Machine-learning estimates for real and hypothetical materials

[ML-RPBE] Mn2GaB (space group P63/mmc), (10-10) surface: adsorption energy of H by RPBE = -0.18 eV
[ML-r2SCAN+rVV10] MgAl2O4(100) with a Th(100) overlayer (remark: this method failed a lab check): work of separation = 2.53 J/m²
[ML-HSE06 with spin–orbit coupling] In0.5625Ga0.4375As/Al0.8125Ga0.1875Sb on GaSb(110) (remark: this method failed a lab check): hole barrier from the first layer into the second = -0.18 eV
[ML-r2SCAN+rVV10] As (space group #166), single magnesium impurity atom: heat of solution from its element = -0.22 eV
[ML-r²SCAN] CaSr2PbF8 (space group R-3m), (01-111) surface: surface energy = 0.44 J/m²
[ML-r²SCAN] Er1 Ge1 Hf1 (space group #129): plasma frequency = 3.19 eV
[ML-r²SCAN] Hf8 In5 Mn25 Rh12 (20-1) (space group #12): work function = 4.08 eV
[ML-r²SCAN] Al3 Fe10 Ni5 W2 (space group #123): shear modulus = 78 GPa
[ML-r2SCAN+rVV10] Ge3 Ni5 Pt1 (space group #123): predicted band gap = 0.00 eV
[ML-G0W0 with spin-orbit coupling] Al1 Ca1 O4 Sm1 (space group #107) (remark: 4f levels left out): predicted band gap = 5.65 eV
[ML-r2SCAN+rVV10 with HSE06 band edges] MgPSe3(0001)/CdAs2(100) junction, lattice match 2: valence offset (film less substrate) = -1.99 eV
[ML-r2SCAN+U] SrNi6MoF16 (space group C2/m), (001) surface: ionization potential = 5.03 eV